formula & theory & remark & result \\
\hline
amorphous B0.9La0.1O0.91N0.39/GaAs interface & ML-r2SCAN with hybrid band edges & a learned potential made the glass; this method failed a lab check & conduction-edge offset (B0.9La0.1O0.91N0.39 minus GaAs) 3.44 eV \\
amorphous AlN on monolayer MoTe2 & ML-r2SCAN with hybrid band edges & a learned potential made the glass; this method failed a lab check & conduction-edge offset (AlN minus MoTe2) 1.13 eV \\
amorphous Y0.7Si0.3O1.41N0.16 on 4H-SiC & ML-r2SCAN with hybrid band edges & a learned potential made the glass; this method failed a lab check & conduction-edge offset (Y0.7Si0.3O1.41N0.16 minus 4H-SiC) 0.93 eV \\
amorphous Si0.6B0.4O1.31N0.33/GaN interface & ML-r2SCAN with hybrid band edges & a learned potential made the glass; this method failed a lab check & conduction-edge offset (Si0.6B0.4O1.31N0.33 minus GaN) 4.02 eV \\